Pnma SrNbO₃ (100)/P3₁21 GaAsO₄ (011̄2); ML-r²SCAN+rVV10 with HSE06 band edges (remark: this method failed a lab check); electron Schottky barrier 0.57 eV